Properties predicted by machine learning for possibly hypothetical materials.

ML-r2SCAN run on dinickel boride/beryllium telluride (110) finished: interface energy = 1.53 J/m²
ML-r2SCAN run on Ti3Ir/gallium arsenide (100) finished: interface energy = 0.12 J/m²
ML-r2SCAN run on NbRh/beryllium telluride (001) finished: interface energy = 0.86 J/m²
ML-r2SCAN run on PtGa2/β-Ga2O3(-201) finished: interface energy = 1.20 J/m²
ML-r2SCAN run on VN on CdZnTe2(001) finished: interface energy = 0.72 J/m²
ML-r2SCAN run on trichromium silicide/InAlAs2(001) finished: interface energy = 2.03 J/m²
ML-r2SCAN run on yttrium diboride/gallium nitride (000-1) finished: interface energy = 0.24 J/m²
ML-r2SCAN run on MgCu2/zinc selenide (001) finished: interface energy = 0.03 J/m²
ML-r2SCAN run on MoNi3 on GaP(110) finished: interface energy = 0.70 J/m²
ML-r2SCAN run on EuSi2 on β-Ga2O3(-201) finished: interface energy = -3.20 J/m²
ML-r2SCAN run on V4As3/gallium nitride (10-10) finished: interface energy = 1.79 J/m²
ML-r2SCAN run on yttrium diboride/germanium(110) finished: interface energy = 0.54 J/m²